Al0.1875Ga0.8125P/GaAs0.3125P0.6875 on GaAs(110); ML-HSE06 with spin–orbit coupling (remark: this method failed a lab check); hole barrier from the first layer into the second: -0.23 eV
rhombohedral Yb2ZrTa2C5 (#166); ML-DFT-r2SCAN; formation energy: -0.59 eV/atom
Fm-3m SrTe(100) on R-3m Ca2AsI(10-14), fit 2; ML-r2SCAN+rVV10 with HSE06 band edges; valence offset (film less substrate): -0.42 eV
Be2SSe (Cm), Se on Be's site; ML-r2SCAN+rVV10 with HSE06 band edges (remark: further charges may be stable); transition level above valence band (0/-1): 2.29 eV
CuGeAsS (Pmn21), (010) surface; ML-r2SCAN+rVV10; ionization energy: 4.65 eV
monoclinic CuGa3P2S2 (#5); ML-DFT-r2SCAN; shear modulus: 47.1 GPa
orthorhombic C15H11NS (#36); ML-r2SCAN+rVV10; mean electron effective mass: 4.7 m_e
YTaO4 (C2/c), Zr on Y's site; ML-DFT-HSE06 (remark: further charges may be stable); transition level above valence band (0/-1): 5.40 eV